Estimates from a network trained on simulations for materials that may not exist

Task: estimate the ML-DFT-r2SCAN result for rhombohedral Mg₃O₁₆SrW₆ [R-3m, no. 166].
Answer: modulus of rigidity (G) 76 GPa

Task: estimate the ML-DFT-r2SCAN result for orthorhombic CaSe₅Si₂ [Pbam, no. 55].
Answer: modulus of rigidity (G) 18 GPa

Task: estimate the ML-r²SCAN+rVV10 result for orthorhombic As₃Ba₃Ga [Cmce, no. 64].
Answer: modulus of rigidity (G) 20 GPa

Q: What does ML-r²SCAN+rVV10 give for tetragonal BCoDy [P4/nmm, no. 129]?
A: The modulus of rigidity (G) is 68 GPa.

Q: What does ML-DFT-r2SCAN give for triclinic Al₄CN₇Si₂YZr [P-1, no. 2]?
A: The modulus of rigidity (G) is 118 GPa.

Q: What does ML-DFT-r2SCAN give for tetragonal CoGa₅Hf [P4/mmm, no. 123]?
A: The modulus of rigidity (G) is 60 GPa.

Q: What does ML-DFT-r2SCAN give for monoclinic BNi₅ [P2₁/m, no. 11]?
A: The modulus of rigidity (G) is 73 GPa.

Q: What does ML-DFT-r2SCAN give for trigonal Cu₃GaO₆Y₂ [P-3m1, no. 164]?
A: The modulus of rigidity (G) is 40 GPa.